Estimates for ideal, clean interfaces

crystal; functional; remark; ideal work of separation [J/m2]
Cu (100) on Ti (10-10); ML-estimated r2SCAN+rVV10; -; 4
In (101)/rock salt-structured NbC (110); ML-estimated r2SCAN+rVV10; this method has passed no lab check, and failed one on pairs that react; 2.3
Pr (0001) on Pd3P2S8 (0001); ML-estimated r2SCAN+rVV10; this method failed a lab check: work of separation; 2.1
Y(0001) on Y-ended YB2(11−21) (aluminium diboride structure); ML-estimated r2SCAN+rVV10; this method has passed no lab check, and failed one on pairs that react; 1.9
Co2MnAl (100) on Pt (100); ML-estimated r2SCAN+rVV10; -; 6
Fe (110) on Ba3SnO (100); ML-estimated r2SCAN+rVV10; -; 1.9
TaC (100) on Ag (111); ML-estimated r2SCAN+rVV10; -; 1.7
Zr5Al3C (10-11) on RuB2 (100); ML-estimated r2SCAN+rVV10; -; 4.4
CoSi2 (110) on Cr5B3 (101); ML-estimated r2SCAN+rVV10; -; 4.5
Ir2Si (001) on Ge (111); ML-estimated r2SCAN+rVV10; this method failed a lab check: work of separation; 2.7
ZrTe5 (010) on MgPd (111); ML-estimated r2SCAN+rVV10; -; 1.2
P-6m2 LiPd(10-11) on I4/mcm Ni2B(211); ML-estimated r2SCAN+rVV10; -; 3.2
Im-3m Ta(110) on Cmcm YGe3(001); ML-estimated r2SCAN+rVV10; -; 3.3
BaSrTi2O6 (110) [perovskite (100)] on SrWO4 (001); ML-estimated r2SCAN+rVV10; -; 1.2
Cr(110) on MgB-ended MgB2(10−14) (aluminium diboride structure); ML-estimated r2SCAN+rVV10; this method has passed no lab check, and failed one on pairs that react; 3.2
La (111)/VSi-ended A15-structured V3Si (001); ML-estimated r2SCAN+rVV10; this method has passed no lab check, and failed one on pairs that react; 3